Output of a DFT surrogate (not first-principles results).

Compound  Symmetry  System  Functional  Remark  Result
Ag2NiScBr7  Imm2  -  ML-DFT-r2SCAN  -  electronic permittivity 4.28
Cs9In3Sb3AsN2  Ima2  -  ML-r2SCAN+rVV10  without LO-TO splitting  top optical phonon 569 cm-1
As1 Ir1 Si1  P4/nmm  (001)-oriented surface  ML-RPBE  -  adsorption energy of H by RPBE -0.11 eV
amorphous (HfO₂)₀.₅₇₁(Ta₂O₅)₀.₁₄₃(TeO₂)₀.₂₈₆  -  -  ML-r2SCAN with HSE06's shift  a learned potential made the glass; this method failed a lab check  estimated Tauc gap 4.27 eV
At1 Br2 Y1  C2/m  (001)-oriented surface  ML-r2SCAN+rVV10  -  surface energy 0.08 J/m2
a-HfSiO₄/Fe₃Zr interface, with 4.5 interfacial O atoms per nm²  -  -  ML-DFT-r2SCAN  a learned potential made the glass; this method failed a lab check  effective work function 4.25 eV
Ra1 Rb1 Sb1  P3₁  -  ML-r2SCAN, quasi-harmonic to first order  -  mean linear thermal expansion at 300 K by r2SCAN 20.4 10⁻⁶/K
FeNi(100)/Li₂AgSb(110) interface  -  -  ML-r2SCAN+rVV10 with HSE06 band edges  this method failed a lab check  electron barrier 0.80 eV
Mn₃Ga(001) deposited on NbRh₃(100)  -  -  ML-r2SCAN+rVV10  this method failed a lab check  work of separation 5.46 J/m²
Ba3 Pd4 Ti4  Immm  -  ML-r2SCAN+rVV10  -  plasma frequency 2.15 eV
CA2 (CaAl₄O₇)  C2/c  (111)-oriented surface  ML-r2SCAN+rVV10  -  ionization energy 6.24 eV
a-SiO₂/a-HfO₂ heterostructure with a ternary oxide interlayer of 75 cation% In and 25 cation% Y  -  -  ML-DFT-r2SCAN  a learned potential made the glass; this method failed a lab check; the HfO2 is largely crystalline  threshold shift -0.210 V
β-In2O3/β-Al0.5In0.5GaO3 on β-AlIn0.5Ga0.5O3(001)  -  -  an ML model of a dielectric-dependent hybrid + spin-orbit coupling  this method failed a lab check  electron barrier from the first layer into the second 1.10 eV
Sc2Hf5NbN8  I4/mmm  -  ML-DFT-r2SCAN  -  energy of formation -1.94 eV/atom
P3121 AlAsO4(0001) on R-3 La4Ti3O12(0001)  -  -  ML-r2SCAN+rVV10 with HSE06 band edges  -  valence offset (film less substrate) -1.24 eV
Cu₂CdSnS₄(001) deposited on Si(111)  -  -  ML-r2SCAN+rVV10  this method failed a lab check  work of separation 1.52 J/m²
C1 Ge2 Ta2  P6₃/mmc  -  ML-DFT-r2SCAN  -  shear modulus 84 GPa
Si0.75Ge0.25/Si0.375Ge0.5Sn0.125 on Si(001)  -  -  ML-HSE06 + spin-orbit coupling  this method failed a lab check  electron barrier from the first layer into the second 0.05 eV
R-3m NaHoS2(10-14) on Pca21 HfO2(210)  -  -  ML-r2SCAN+rVV10  this method failed a lab check  work of separation 1.28 J/m²
P21/c La2SiO5(10-1) on P21/c NdS2(011)  -  -  ML-r2SCAN+rVV10 with HSE06 band edges  4f levels left out  valence offset (film less substrate) -2.47 eV
Ca1 La1 Sn2  Amm2  (110)-oriented surface  ML-DFT-r2SCAN  -  work function 3.45 eV
hafnium titanate (HfTiO₄)  I4₁/a  V_O⁰, at the O-rich extreme  ML-DFT-HSE06  -  defect formation energy 5.92 eV
amorphous (GeO₂)₀.₅₁₃(ZnO)₀.₃₂₅(SrO)₀.₁₁₅(Ta₂O₅)₀.₀₄₇  -  -  ML-r2SCAN+rVV10  a learned potential made the glass  Young's modulus 73 GPa
Al1 Ge1 O5 Sc1  Pbam  (021)-oriented surface  ML-DFT-r2SCAN  -  surface energy 1.39 J/m2
Cl6 Hf1 Li1 Tl1  P3̄1c  -  ML-DFT-r2SCAN  -  electronic permittivity by r2SCAN 3.17
As2 In1 La4 Se1  P2/m  -  ML-r2SCAN+rVV10  -  energy of formation -1.63 eV/atom
Ca2 P2 S6  P2₁/c  Hᵢ, defect formation energy minimized over growth conditions  ML-r2SCAN with HSE06 band edges  further charges may be stable  formation energy with Fermi level in mid gap 1.75 eV
B1 Ga1 P4 Tl2  I4̄  Si_P  an ML model of the study of a defect (r2SCAN+rVV10, against HSE06's band edges)  further charges may be stable  defect's formation energy in mid-gap, under the growth that favours it 1.27 eV
Al4 Ir5 Zn1  P4/mmm  (110)-oriented surface  ML-DFT-r2SCAN  -  work function 5.10 eV
Ag3 Zn9 Zr1  C2/m  -  ML-DFT-r2SCAN  -  shear modulus 47.0 GPa
amorphous (ZrO₂)₀.₆₅₉(Nb₂O₅)₀.₁₁₇(TiO₂)₀.₂₂₃  -  -  ML-r2SCAN with HSE06's shift  a learned potential made the glass; this method failed a lab check  estimated Tauc gap 4.29 eV
interface between AgMg(110) and HfN(001)  -  -  ML-r2SCAN+rVV10  this method failed a lab check  work of separation 1.84 J/m²